These calculated values have been blurred a little, so none is exact

ferroelectric orthorhombic HfO2, Si on Hf's site next to interstitial O; approximate HSE06 (remark: some electrons of Si_Hf–O_i(-4) may be the host's own); thermodynamic charge transition level (-2/-4) from the valence band: 5.41 eV
corundum (Al2O3), substitutional yttrium on the aluminum sublattice beside a C_Al substitution; approximate HSE06 (remark: C_Al–Y_Al(-3) can rearrange into a lower defect; C_Al–Y_Al(-3) is lower with its parts further apart; C_Al–Y_Al(-3) has rearranged away from the named sites; C_Al–Y_Al(-4) has rearranged away from the named sites; the host may rearrange around C_Al–Y_Al(-4)); ε(-3/-4) − E_V: 6.29 eV
MgO (Fm-3m), vacant Mg site paired with the Mg vacancy; approximate HSE06; location of ε(-2/-3) above the valence band edge: 2.53 eV
hexagonal La2O3, nearest-neighbour pair of Ge at a site normally held by La and the Ge_La substitutional defect; approximate HSE06; transition level above valence band (0/-2): 3.65 eV